Surrogate-model predictions

{"compound": "monoclinic HfO2", "space_group": "P21/c", "system": "In on Hf's site next to interstitial O", "method": "ML-estimated HSE06", "binding energy (positive if they attract) (In_Hf(0) + O_i(+2) → In_Hf–O_i(+2)) [eV]": 0.7}